| formula | symmetry | system | theory | remark | result |
|---|---|---|---|---|---|
| Ca4InSi | C2/c | - | ML-DFT (r2SCAN) | without LO-TO splitting | highest optical phonon frequency at Γ 260 cm⁻¹ |
| Nb3(AsO4)4(O2)2 | P-1 | (010) facet | ML-DFT (r2SCAN) | - | surface energy 0.39 J/m^2 |